For the model, Ni3Ag6As3Pb2S8 gets an ML-estimated band gap energy of 1.06 eV.
ML-estimated band gap [Cd3Ir2MoO10] = 1.5 eV
Nominal ML-estimated band gap of BaOsS0.92Te0.08: 1.63 eV
# room-temperature ML-estimated band-gap energy for MgTl2SnS4
value = '1.94 electron-volts'
Cu1.222Ga4.687Al0.5Se7.591 displays an ML-estimated band gap of 2.65 eV.
In what follows, the ML-estimated band gap E_g of Rb3Ga3Si7S20 is taken as 3.6 eV.
Parameter used for BaZr(GeS3)3 — ML-estimated energy gap: 3.35 electronvolts
Inset: YN0.9C0.1; ML-estimated band gap = 1.1 eV.